## As2O5 (Fdd2), at 300 K
ML-r²SCAN results
lattice thermal conductivity κl in the absence of isotopic disorder: 2.47 W m⁻¹ K⁻¹

## C₁₂H₂₀N₂O₅ (C2/c)
ML-r²SCAN results
low-frequency dielectric constant: 3.87

## CaMg14CoO16 (Pmmm)
ML-r2SCAN+U results
bulk modulus B: 164 GPa

## FeAg₄ intermetallic (I4/m), (121) face
ML-r²SCAN results
surface energy per unit area: 1.04 J m⁻²

## amorphous As7Ga10S34Te49
ML-r2SCAN+D3 results
remark: a learned potential made the glass
energy of formation (E_form): -0.09 eV atom⁻¹

## potassium yttrium indium oxide (KY₄InO₈) (P2)
ML-G0W0 with spin-orbit coupling results
predicted electronic band gap: 5.41 eV

## NaCaMnTiSi2O8F (P21/c)
ML-r2SCAN+U results
ΔEf: -3.09 eV atom⁻¹

## Ti5GaSi4 (P-6m2), (40-41) surface
ML-r²SCAN results
electron work function: 4.17 eV